Surrogate-model predictions

Within ML-estimated r2SCAN meta-GGA, phosphorus diffusing interstitially in orthorhombic disilicon dinitride oxide (space group No. 36) (+5 charge state) is found to have a migration barrier of 2.21 eV.

Within ML-predicted HSE06 hybrid DFT, a substitutional palladium impurity adjacent to a substitutional titanium impurity in diamond cubic silicon is found to have a binding energy (positive if they attract) (Pd_Si(+1) + Ti_Si(0) → Pd_Si–Ti_Si(+1)) of 0.52 eV.

A chlorine atom occupying an oxygen lattice site adjacent to an iron atom occupying an aluminum lattice site in α-alumina was studied in surrogate HSE06 hybrid DFT, where its binding energy (positive if they attract) (Cl_O(+1) + Fe_Al(+1) → Cl_O–Fe_Al(+2)) equals 0.01 eV.

A beryllium atom occupying a hafnium lattice site adjacent to an iodine atom occupying an oxygen lattice site in ferroelectric orthorhombic hafnium oxide was studied in ML-HSE06 hybrid DFT, where its binding energy (positive if they attract) (Be_Hf(0) + I_O(+1) → Be_Hf–I_O(+1)) equals 3.33 eV.

A platinum atom occupying a carbon lattice site adjacent to the cobalt interstitial in 4H-silicon carbide (space group No. 186) was studied in ML-predicted HSE06 hybrid DFT, where its binding energy (positive if they attract) (Pt_C(-1) + Co_i(+1) → Pt_C–Co_i(0)) equals 1.54 eV.